Machine-learning estimates, not calculations

According to estimated r2SCAN+rVV10, Pm-3m YZn(100) on Fm-3m LaMg3(100) has an ideal work of separation of 2.1 J/m^2.
According to estimated r2SCAN+rVV10, Na(110)/MgGa2O4(001) (spinel type) (remark: this method failed a lab check: a work of adhesion's change between two substrates) has an ideal work of separation of 0.6 J/m^2.
According to estimated r2SCAN+rVV10, Ir3Si(101) on SiC2N4(111) (remark: this method failed a lab check: work of separation) has an ideal work of separation of 1.4 J/m^2.
According to estimated r2SCAN+rVV10, LaSe(100) on BaSnO3(100) (remark: this method failed a lab check: work of separation) has an ideal work of separation of 3.6 J/m^2.
At the estimated r2SCAN+rVV10 level, P21/m Nb2Se3(10-1) on F-43m CuBr(110) (remark: this method failed a lab check: work of separation) shows an ideal work of separation of 0.3 J/m^2.
At the estimated r2SCAN+rVV10 level, Si(111) on BeS(110) shows an ideal work of separation of 1 J/m^2.
According to estimated r2SCAN+rVV10, tetragonal ZrO2(001) on ScNbO4(110) has an ideal work of separation of 1.4 J/m^2.
According to estimated r2SCAN+rVV10, La(001)/NiSi(011) (MnP type) (remark: this method has passed no lab check, and failed one on pairs that react) has an ideal work of separation of 3.1 J/m^2.
At the estimated r2SCAN+rVV10 level, PtSe2(0001) on LaGa2(10-11) shows an ideal work of separation of 1 J/m^2.
At the estimated r2SCAN+rVV10 level, R3m CsGeI3(11-20) on Cmc21 BaZnF4(010) shows an ideal work of separation of 0.2 J/m^2.
At the estimated r2SCAN+rVV10 level, Cr(110) on TaN-ended TaN(0001) (ε-TaN structure) (remark: this method has passed no lab check, and failed one on pairs that react) shows an ideal work of separation of 3.6 J/m^2.
At the estimated r2SCAN+rVV10 level, tetragonal BaTiO3(100) on CaZrO3(001) shows an ideal work of separation of 1.3 J/m^2.
According to estimated r2SCAN+rVV10, Zr5Al3C(10-10) on KNbO3(010) (remark: this method failed a lab check: work of separation) has an ideal work of separation of 1.8 J/m^2.
According to estimated r2SCAN+rVV10, HfIr3(100) on TaN(10-11) (P-6m2) has an ideal work of separation of 5.4 J/m^2.
At the estimated r2SCAN+rVV10 level, RbSmSe2(10-14) on CaPtF6(01-12) shows an ideal work of separation of 0.8 J/m^2.
According to estimated r2SCAN+rVV10, Ti2InN(0001) on B6P(0001) (remark: this method failed a lab check: work of separation) has an ideal work of separation of 5.8 J/m^2.